Surrogate-model predictions

Compound  Symmetry  System  Method  Result
monoclinic HfO2  P21/c  Mo on Hf's site next to a vacancy of Hf  ML-predicted hybrid DFT (HSE06)  binding energy (positive if they attract) (Fermi level at the conduction band's bottom) -0.94 eV
4H-SiC  P6_3mc  Cl(C)–S(C)  ML-predicted hybrid DFT (HSE06)  binding energy (positive if they attract) (Cl_C(-1) + S_C(0) → Cl_C–S_C(-1)) 0.51 eV